{"compound": "Fe3Si/4H-SiC(000-1) contact", "method": "ML-r2SCAN", "interface energy [J/m²]": 2.9}
{"compound": "NiLi2Ge2", "space_group": "I41/amd, #141", "method": "ML-r2SCAN", "formation energy [eV/atom]": -0.3}
{"compound": "In4Hf3Sb2Te3", "space_group": "C2/c, #15", "method": "ML-r²SCAN+rVV10", "estimated band gap [eV]": 0.0}
{"compound": "Bi3CaRbSi5O16", "space_group": "P3, #143", "method": "ML-r²SCAN+rVV10", "formation energy [eV/atom]": -2.6}
{"compound": "calcium metatantalate", "space_group": "Pbcn, #60", "method": "ML-r2SCAN", "remark": "without LO-TO splitting", "highest zone-center phonon frequency [cm-1]": 887}
{"compound": "CdO", "space_group": "P63mc", "system": "interstitial O", "method": "ML-HSE06", "remark": "further charges may be stable", "transition level above valence band (+1/0) [eV]": 0.6}
{"compound": "hexagonal Nb3Te4(11-20) on top of cubic CdTe(110)", "method": "ML-r²SCAN+rVV10", "remark": "this method failed a lab check", "work of separation [J/m²]": 0.4}
{"compound": "ZrH2Se", "space_group": "R3m, #160", "system": "neutral V_Se defect, Se-rich", "method": "ML-r²SCAN+rVV10", "formation energy [eV]": 3.3}